# A fitted model's guesses (not simulated directly)

Pd12Y4P (Im-3m) was studied in ML-r2SCAN, where its stiffness matrix element C12 equals 116 GPa.
Within ML-r2SCAN+rVV10, Sr4SbNTe (Cmcm) is found to have a ρ_calc of 4.67 g/cm^3.
Within ML-r2SCAN shifted to the HSE06 gap, magnesium germanium nitride (Pna21) is found to have a static refractive index n(0) of 2.08.
Within ML-r2SCAN, MgCu2-type Al2Tm is found to have an unscreened intraband plasma energy of 3.93 eV.